Machine-learning estimates, not calculations

estimated HSE06 gives a lanthanum–indium defect pair (La_Hf–In_Hf) in m-HfO2 an E_b (> 0 is attractive) for Fermi energy at mid-gap of -0.06 eV.
ML-r²SCAN gives V_C-mediated Nb_C diffusion in 3C-SiC (-2 charge state) a migration barrier of 4.71 eV.
estimated HSE06 predicts that a nickel–antimony defect pair (Ni_i–Sb_Al) in alpha-Al2O3 (No. 167) (remark: shallow levels aren't counted) has an E(1+/0) - E_VBM of 4.5 eV.